Estimates, from a fitted model

# ML-estimated enthalpy of formation [eV/atom]; ML-estimated average volume per atom [Å³ per atom]; ML-estimated melting point [kelvin]; ML-estimated total thermal conductivity [W/(m K)]; ML-estimated bulk modulus [gigapascals]
SrPb4 = -0.34 31 820 16.1 37.6
Zr0.9Nb0.1N = -1.86 11.9 3100 38.6 240
SnPdBr6 = -0.67 31 530 1.04 13.8
CdHBrO = -1.17 16.2 880 1.69 40.1
Ba3Bi2Te6 = -1.14 38 1300 0.68 32.2
VAl4 = -0.20 15.3 1400 10.6 107
RbIF2 (R-3m) = -1.95 24 590 0.92 17.7
Bi0.96Sb0.04 = 0.00 35 540 8.8 34.6
P3Cl = -0.29 24 570 4.70 14.4
SiNi2P = -0.55 12.1 1200 22.1 165
SbTe = -0.12 32 850 1.05 38.0
TbMnBr5 = -1.71 31 880 0.76 20.1
KTlF4 = -2.31 15.6 860 1.49 45.5
Al7Sr = -0.16 20 1100 26.4 63
La15ZnBiSb9 = -1.15 32 1900 1.17 62
Cs3AgTe2 = -1.00 48 920 0.60 12.7
Co4W = -0.02 11.7 1700 17.8 242
Na3PO4 = -2.51 12.4 1400 2.47 55
Pd2Pb = -0.32 17.5 1200 20.2 117
Ag12Bi4S13 (I-43m) = -0.20 22 850 0.277 32.8
In2O9W2 = -2.10 12.2 1600 4.71 141
LuAl13 = -0.14 17.7 1000 56 79
Cs2NaLuF6 = -3.61 18.3 1200 1.22 37.3
Tm2Lu6P2O17 = -3.68 12.5 2300 2.14 165
Cs8Nb6O19 = -2.65 21 1300 1.25 34.5
SmSi5Ir5 = -0.84 15.1 2100 12.4 217
Ba3Sb2 = -1.19 42 1600 0.95 29.4
Cs2LiErCl6 = -2.50 29 1000 0.73 23.0
RbFS4 = -0.81 25 500 1.04 12.6
Ag0.89Ge0.11 = 0.02 17.0 1000 61 98
PtGa2O4 = -1.72 11.0 1700 7.2 206
InP2 = -0.23 21 1100 4.17 64